Formula & Symmetry & Case & Functional & Surface energy γ [J/m2] \\
\hline
Hg₅MgS₆ & C2 & (101̄) slab & ML-r2SCAN meta-GGA & 0.26 \\
Sc2Ti2O7 & P21/c & (001) surface & ML-r2SCAN meta-GGA & 1.09 \\
Ni₃B (trinickel boride) & I4̄ & (110) slab & ML-r2SCAN meta-GGA & 2.35 \\
VMn₄Co₁₄ & P1̄ & (001) slab & ML-r2SCAN meta-GGA & 2.42 \\
Li₂NiMo(PO₄)₂ & P2₁/m & (010) slab & ML-r2SCAN+U & 0.92 \\
PdPt₄Te₈ & R3̄m & (011̄2) slab & ML-r2SCAN meta-GGA & 0.36 \\
TaPO₅ & P4₂/m & (103) slab & ML-r2SCAN meta-GGA & 0.82 \\
Ni₁₅Ge₅As₂P₃Pt₁₀ & P4/mmm & (001) slab & ML-r2SCAN meta-GGA & 0.68 \\